Surrogate-model predictions

Compound  Theory  Remark  W_sep [J m⁻²]
rhombohedral TlBiS₂(011̄2)/tetragonal ZnGeAs₂(100) junction  ML-estimated r2SCAN+rVV10  -  0.7
cubic Pd₁₆S₇(110)/B1 NaI(110) junction  ML-estimated r2SCAN+rVV10  this method failed a lab check: work of separation  0.9
hexagonal Hf(0001)/orthorhombic RbO(011) junction  ML-estimated r2SCAN+rVV10  this method failed a lab check: work of separation  0.5
P63/mmc Zr2InN(0001) on Fdd2 PdF4(110)  ML-estimated r2SCAN+rVV10  this method failed a lab check: work of separation  8.8
cubic Rb₂S(110)/half-Heusler NdPdBi(110) junction  ML-estimated r2SCAN+rVV10  -  0.7
Pm-3m MgPd(110) on Pm-3m ThRh3(100)  ML-estimated r2SCAN+rVV10  -  3.1
P63/mcm Sc5Ge3(0001) on P-3m1 AgScSe2(0001)  ML-estimated r2SCAN+rVV10  this method failed a lab check: work of separation  2.5
P4/mbm Nb3B2(100) on P4/nmm BiOI(001)  ML-estimated r2SCAN+rVV10  this method failed a lab check: work of separation  1
fcc Cu(100)/Pu2C3-type Y₂C₃(100) junction  ML-estimated r2SCAN+rVV10  -  2.1
cubic ZrMo₂(110)/cubic ScB₁₂(100) junction  ML-estimated r2SCAN+rVV10  -  5.1
Fd-3m NdMg2(111) on P63/mmc Tm(0001)  ML-estimated r2SCAN+rVV10  -  2.2
orthorhombic V₃B₄(110)/hexagonal ScTe(101̄0) junction  ML-estimated r2SCAN+rVV10  -  1.3
NaCl-type TbTe(100)/cubic antiperovskite Ca₃PN(100) junction  ML-estimated r2SCAN+rVV10  this method failed a lab check: work of separation  1
monoclinic Nb₂Se(001)/tetragonal Ag₄SiO₄(111) junction  ML-estimated r2SCAN+rVV10  this method failed a lab check: work of separation  1.5
L12 VRh₃(100)/CsCl-type ThTe(110) junction  ML-estimated r2SCAN+rVV10  -  3.3
cubic ZnAl₂O₄(110)/cubic PbS(110) junction  ML-estimated r2SCAN+rVV10  -  0.9
Ga(010) in contact with Hf-terminated SrHfO₃(101)  ML-estimated r2SCAN+rVV10  this method failed a lab check: a work of adhesion's change between two substrates  0.9
orthorhombic Nb₂B₃(111)/orthorhombic TlI(001) junction  ML-estimated r2SCAN+rVV10  this method failed a lab check: work of separation  1
SnSe(100) [Pnma]/trigonal BaMg₂Sb₂(0001) junction  ML-estimated r2SCAN+rVV10  -  0.6
tetragonal CoGa₃(111)/orthorhombic YGe(010) junction  ML-estimated r2SCAN+rVV10  -  2.2
cubic RbCaF₃(110)/orthorhombic La₃TaO₇(001) junction  ML-estimated r2SCAN+rVV10  -  1
hexagonal C(0001)/orthorhombic PbCl₂(001) junction  ML-estimated r2SCAN+rVV10  this method failed a lab check: work of separation  0.3
Cmcm FeAl6(001) on P3221 CaIr2P2(10-10)  ML-estimated r2SCAN+rVV10  this method failed a lab check: work of separation  2.6
cubic PrB₆(111)/C40 TaGe₂(0001) junction  ML-estimated r2SCAN+rVV10  -  2.3
fcc Ac(110)/monoclinic Ti₈Se₃(001) junction  ML-estimated r2SCAN+rVV10  -  1.9
cubic ScB₁₂(100)/cubic Laves phase YNi₂(100) junction  ML-estimated r2SCAN+rVV10  -  4.4
orthorhombic BaAg₂(011)/TiSi₂(010) [Cmcm] junction  ML-estimated r2SCAN+rVV10  -  1.6
cubic YbHg(110)/orthorhombic Cu₃Ge(001) junction  ML-estimated r2SCAN+rVV10  -  2.3
Ir(001) on W5Si3(101) (W5Si3 structure)  ML-estimated r2SCAN+rVV10  this method has passed no lab check, and failed one on pairs that react  5.6
monoclinic TaS₃(102̄)/cubic Fe(111) junction  ML-estimated r2SCAN+rVV10  -  2.3
tetragonal PbClF(001)/rhombohedral RbLuS₂(0001) junction  ML-estimated r2SCAN+rVV10  -  0.2
tetragonal TaP(001)/ferroelectric orthorhombic ZrO₂(100) junction  ML-estimated r2SCAN+rVV10  this method failed a lab check: work of separation  2.9